Approximate values: calculated results with some random noise added.

The table lists the approximate r²SCAN+rVV10 unrelaxed work of separation W_sep for monolayer phosphorene on Cd(0001) as about 0.70 J/m².
The approximate r2SCAN data give the vacancy formation energy for vacancy-mediated Al diffusion on the Mo sublattice in bcc molybdenum as about 2.68 eV.
The approximate HSE06 value of the E_bind (positive if bound) for EF at midgap for Sc on Ga's site next to a vacancy of Ga in wurtzite GaN (P63mc) (remark: Sc_Ga–v_Ga can rearrange into a lower defect) is 0.11 eV.
Approximate r²SCAN with HSE06 band edges predicts the φBn for the Os/Ga2AsP(001) metal-semiconductor junction (remark: this method failed a lab check: a barrier's change between two contacts on one III–V crystal; this method failed a lab check: a barrier's change between two nitrides or other such compounds on Si or Ge) to be 1.12 eV.
In the case of a pair made of Al substituting for Ge and Y substituting for Ge (Al(Ge)–Y(Ge)) in alpha-quartz germanium(IV) oxide (P3121) (remark: Al_Ge–Y_Ge can rearrange into a lower defect; the host may rearrange around Al_Ge–Y_Ge(+2)), the (0/+2) level relative to the valence band maximum from approximate r2SCAN is -0.5 eV.
For a CaGa4O7(20-1)/Mg2Ge(111) stack, the Ec(CaGa4O7) - Ec(Mg2Ge) at the approximate r²SCAN+rVV10 with HSE06 band edges level of theory is -0.07 eV.
